Calculated results with some random noise added

According to approximate r2SCAN meta-GGA, gold diffusing interstitially in monoclinic HfO2 (charge state -1) (remark: The r2SCAN search in 96 sites also met a path whose top is at only about 1.6 eV) has a migration barrier (within the (1 0 0) plane) of 2.07 eV.
At the approximate HSE06 hybrid DFT level, a complex of substitutional aluminum on the silicon site and a missing silicon atom in 4H-CSi (remark: Al_Si–v_Si(0) can rearrange into a lower defect; Al_Si–v_Si can rearrange into a lower defect; v_Si can rearrange into a lower defect) shows a binding energy (positive if they attract) (between neutral defects) of 0.42 eV.